1. interface between NiAl(110) and Mo<sub>2</sub>N(001) (anti-anatase type): ML-r²SCAN+rVV10 (remark: this method failed a lab check) Young's contact angle 57 deg